Yes — the room-temperature ML-estimated high-frequency permittivity of BO6PPb is 3.11.

Note that the room-temperature ML-estimated high-frequency permittivity of Al3Ge4Mg2Na3 is 14.2.